Q: What does ML-r2SCAN+U shifted to the HSE06 gap give for AgUF6 (space group R-3)?
A: The direct absorption onset at α = 10 μm⁻¹ is 4.42 eV.

Q: What does ML-DFT (r2SCAN) give for Nd6Si2GeN2 (space group P63mc)?
A: The solar energy absorption of an opaque layer is 54.0 %.

Task: estimate the ML-DFT (r2SCAN) result for tetragonal Ga8Ru (space group I4/mmm, tetragonal).
Answer: maximum plasma frequency 6.75 eV

Q: What does ML-r2SCAN+rVV10 give for orthorhombic InAuAs (space group Imm2, orthorhombic)?
A: The atomic volume is 23.1 Å^3/atom.

Q: What does ML-r2SCAN+rVV10 and r2SCAN give for rhombohedral ordered Mg0.5Cd0.5Te (space group R3m, rhombohedral)?
A: The effective g33 along the optimum direction is 47 mV m/N.

Q: What does ML-r2SCAN shifted to the HSE06 gap give for hexagonal chlorapatite Ca5(PO4)3Cl?
A: The V-number is 65.

Task: estimate the ML-r2SCAN+rVV10 result for La2ZnSe (space group Cmcm).
Answer: electronic density of states at the Fermi level N(EF) 0.694 per eV per atom

Q: What does ML-DFT (r2SCAN) give for tetragonal NdBi2O4Br (space group P4/mmm, tetragonal)?
A: The electron-polaron binding energy Eb is 64 meV.